Estimated by a model fitted to DFT

monoclinic HfO₂ (#14), N-La pair (Nᵢ–La_Hf) / ML-hybrid DFT (HSE06) / pair binding energy (energy cost of separating the pair) for (La_Hf-Nᵢ) (q = +2) formed from La_Hf (q = -1) + Nᵢ (q = +3): 1.22 eV